# Machine-learning estimates for materials that may not exist (not first-principles results)

compound & symmetry & theory & remark & result \\
\hline
CsBiBr4 & C2/c & ML-HSE06 hybrid DFT & - & estimated band gap 3.9 eV \\
crystalline Cd3Hf on top of a-ZrO2 & - & ML-r2SCAN meta-GGA & a learned potential made the glass & unrelaxed work of separation 2.2 J/m² \\
Cs1 P2 S6 Tl1 & Imm2 & ML-HSE06 hybrid DFT & - & estimated band gap 3.0 eV \\
junction between GaAsP (P content 68.75%) and GaAs grown on Ge(110) & - & ML-HSE06 with spin–orbit coupling & this method failed a lab check & hole barrier from the first layer into the second -0.2 eV \\